Predictions of a model fitted to DFT for possibly hypothetical materials.

interface of Al0.125Ga0.875As0.5625P0.4375 with Hg0.125Mg0.875S, strained to Ge (110) / ML-HSE06 + spin-orbit coupling (remark: this method failed a lab check) / barrier height for electrons going from Al0.125Ga0.875As0.5625P0.4375 to Hg0.125Mg0.875S: -0.26 eV
interface of Hg0.1875Zn0.5Mg0.3125S0.25Te0.75 with Hg0.1875Mg0.8125S0.4375Te0.5625, strained to GaSb (001) / ML-HSE06 + spin-orbit coupling (remark: this method failed a lab check) / barrier height for electrons going from Hg0.1875Zn0.5Mg0.3125S0.25Te0.75 to Hg0.1875Mg0.8125S0.4375Te0.5625: 0.07 eV
interface of In0.5Ga0.5As0.875P0.125 with In0.5Al0.5As0.5P0.5, strained to GaAs0.25Sb0.75 (110) / ML-HSE06 + spin-orbit coupling (remark: this method failed a lab check) / barrier height for electrons going from In0.5Ga0.5As0.875P0.125 to In0.5Al0.5As0.5P0.5: 0.59 eV
InP/Ge on GaAs(001) / ML-HSE06 + spin-orbit coupling (remark: this method failed a lab check) / barrier height for electrons going from InP to Ge: 0.09 eV
interface of GaAs0.6875Sb0.3125 with ZnSe, strained to InP (001) / ML-HSE06 + spin-orbit coupling (remark: this method failed a lab check) / barrier height for electrons going from GaAs0.6875Sb0.3125 to ZnSe: 0.23 eV
interface of In0.125Al0.6875Ga0.1875N with Mg0.3125Zn0.6875O, strained to ZnO (10−10) / ML-HSE06 + spin-orbit coupling (remark: this method failed a lab check) / barrier height for electrons going from In0.125Al0.6875Ga0.1875N to Mg0.3125Zn0.6875O: -0.27 eV
AlAs/In0.3125Ga0.6875As on In0.75Al0.25As(001) / ML-HSE06 + spin-orbit coupling (remark: this method failed a lab check) / barrier height for electrons going from AlAs to In0.3125Ga0.6875As: -0.63 eV
Cd0.25Zn0.75O/In0.1875Ga0.8125N on In0.375Al0.625N(0001) / ML-HSE06 + spin-orbit coupling (remark: this method failed a lab check) / barrier height for electrons going from Cd0.25Zn0.75O to In0.1875Ga0.8125N: 0.34 eV
interface of In0.9375Ga0.0625As0.9375Sb0.0625 with In0.0625Al0.9375P0.0625Sb0.9375, strained to InAs (001) / ML-HSE06 + spin-orbit coupling (remark: this method failed a lab check) / barrier height for electrons going from In0.9375Ga0.0625As0.9375Sb0.0625 to In0.0625Al0.9375P0.0625Sb0.9375: 1.36 eV
interface of AlAs0.875Sb0.125 with In0.6875Ga0.3125As, strained to InP (001) / ML-HSE06 + spin-orbit coupling (remark: this method failed a lab check) / barrier height for electrons going from AlAs0.875Sb0.125 to In0.6875Ga0.3125As: -0.75 eV
interface of Al0.125Ga0.875As with In0.375Ga0.625Sb, strained to GaAs (001) / ML-HSE06 + spin-orbit coupling (remark: this method failed a lab check) / barrier height for electrons going from Al0.125Ga0.875As to In0.375Ga0.625Sb: -0.11 eV
interface of MgSe with ZnSe, strained to InP (110) / ML-HSE06 + spin-orbit coupling (remark: this method failed a lab check) / barrier height for electrons going from MgSe to ZnSe: -0.73 eV
Ge/GaAs0.5Sb0.5 on ZnTe(001) / ML-HSE06 + spin-orbit coupling (remark: this method failed a lab check) / barrier height for electrons going from Ge to GaAs0.5Sb0.5: 0.33 eV
In0.8125Ga0.1875P/In0.8125Ga0.1875As0.75Sb0.25 on Al0.4375Ga0.5625As(001) / ML-HSE06 + spin-orbit coupling (remark: this method failed a lab check) / barrier height for electrons going from In0.8125Ga0.1875P to In0.8125Ga0.1875As0.75Sb0.25: -0.39 eV
interface of Ge0.875Sn0.125 with Hg0.1875Mg0.8125Se, strained to Si0.5Ge0.5 (001) / ML-HSE06 + spin-orbit coupling (remark: this method failed a lab check) / barrier height for electrons going from Ge0.875Sn0.125 to Hg0.1875Mg0.8125Se: -0.02 eV
interface of In0.5Al0.5As0.5P0.5 with In0.0625Ga0.9375Sb, strained to InP (001) / ML-HSE06 + spin-orbit coupling (remark: this method failed a lab check) / barrier height for electrons going from In0.5Al0.5As0.5P0.5 to In0.0625Ga0.9375Sb: 0.10 eV
In0.375Ga0.625As0.5P0.5/Al0.3125Ga0.6875As0.5Sb0.5 on InAs(001) / ML-HSE06 + spin-orbit coupling (remark: this method failed a lab check) / barrier height for electrons going from In0.375Ga0.625As0.5P0.5 to Al0.3125Ga0.6875As0.5Sb0.5: 0.46 eV
interface of AlSb with In0.8125Al0.1875As0.6875P0.3125, strained to In0.625Al0.375As (001) / ML-HSE06 + spin-orbit coupling (remark: this method failed a lab check) / barrier height for electrons going from AlSb to In0.8125Al0.1875As0.6875P0.3125: -0.73 eV
In0.9375Ga0.0625As/In0.3125Al0.6875As0.875P0.125 on InP(001) / ML-HSE06 + spin-orbit coupling (remark: this method failed a lab check) / barrier height for electrons going from In0.9375Ga0.0625As to In0.3125Al0.6875As0.875P0.125: 0.99 eV
Hg0.5625Cd0.3125Mg0.125S0.375Se0.625/InAs0.4375P0.5625 on InP(001) / ML-HSE06 + spin-orbit coupling (remark: this method failed a lab check) / barrier height for electrons going from Hg0.5625Cd0.3125Mg0.125S0.375Se0.625 to InAs0.4375P0.5625: 0.52 eV
interface of Zn0.4375Cd0.5625Se with GaAs0.625Sb0.375, strained to InP (001) / ML-HSE06 + spin-orbit coupling (remark: this method failed a lab check) / barrier height for electrons going from Zn0.4375Cd0.5625Se to GaAs0.625Sb0.375: 0.18 eV
In0.8125Ga0.1875As/GaP0.3125Sb0.6875 on InP(001) / ML-HSE06 + spin-orbit coupling (remark: this method failed a lab check) / barrier height for electrons going from In0.8125Ga0.1875As to GaP0.3125Sb0.6875: 0.84 eV
interface of GaAs with In0.125Al0.4375Ga0.4375As, strained to GaAs (001) / ML-HSE06 + spin-orbit coupling (remark: this method failed a lab check) / barrier height for electrons going from GaAs to In0.125Al0.4375Ga0.4375As: 0.27 eV
interface of Al0.4375Ga0.5625As with GaAs0.75P0.25, strained to InP (001) / ML-HSE06 + spin-orbit coupling (remark: this method failed a lab check) / barrier height for electrons going from Al0.4375Ga0.5625As to GaAs0.75P0.25: -0.29 eV